Machine-learning estimates, not calculations

Compound	Theory	Remark	Work of separation [J/m²]
film of YIr₂ (100) on Ar (110)	ML-r²SCAN+rVV10	this method failed a lab check: work of separation	0.24
Ta(110) on La-ended La2SiO5(010) (X1 oxyorthosilicate structure)	ML-r²SCAN+rVV10	this method failed a lab check: a work of adhesion's change between two substrates	1.75
film of RbHgF₃ (110) on Si (110)	ML-r²SCAN+rVV10	-	2.86
film of WSi₂ (101) on ZrW₂ (110)	ML-r²SCAN+rVV10	-	4.91
film of SrNbO₃ (010) on Bi (0001)	ML-r²SCAN+rVV10	-	0.85
film of Sb₂Se₃ (101) on BaMgF₄ (010)	ML-r²SCAN+rVV10	-	0.2
C2/c Li3TaO4(001) on Fm-3m LiBr(100)	ML-r²SCAN+rVV10	-	0.43
Pm-3m TiRu(100) on Pm-3m ZrIr3(100)	ML-r²SCAN+rVV10	-	6.09
film of Fe (110) on MnPt (001)	ML-r²SCAN+rVV10	-	4.4
film of RuB₂ (001) on HfPdSn (100)	ML-r²SCAN+rVV10	this method failed a lab check: work of separation	3.16
film of Ag (110) on CdGeAs₂ (101)	ML-r²SCAN+rVV10	this method failed a lab check: work of separation	1.17
film of ZrSi₂ (021) on YCu₅ (101̄0)	ML-r²SCAN+rVV10	-	2.72
film of SrMg (110) on Ca₄As₂O (101)	ML-r²SCAN+rVV10	this method failed a lab check: work of separation	0.83
Li (110) coating on Sr-terminated SrHfO₃ (101)	ML-r²SCAN+rVV10	this method failed a lab check: a work of adhesion's change between two substrates	0.91
film of Rb₂O (100) on CaSc₂O₄ (001)	ML-r²SCAN+rVV10	-	0.46
P-3m1 Sc2C(01-11) on P213 RuSi(100)	ML-r²SCAN+rVV10	this method failed a lab check: work of separation	3.46
film of PtSi (100) on Ti₂Se (110)	ML-r²SCAN+rVV10	-	3.54
film of Ru₄Si₃ (001) on PdCu₃ (100)	ML-r²SCAN+rVV10	-	3.7
film of TaO₂ (100) on Ti (101̄0)	ML-r²SCAN+rVV10	-	3.47
film of TaB₂ (0001) on Al₄CO₄ (110)	ML-r²SCAN+rVV10	this method failed a lab check: work of separation	1.38
film of La₁₀Si₈O₃ (101̄0) on tetragonal MoO₂ (100)	ML-r²SCAN+rVV10	-	1.84
film of InSb (110) on Sb₂Se₃ (100)	ML-r²SCAN+rVV10	-	0.25
C2/m MnPS3(001) on F-43m InP(110)	ML-r²SCAN+rVV10	-	0.24
film of TaC (100) on ZrSi (010)	ML-r²SCAN+rVV10	-	1.8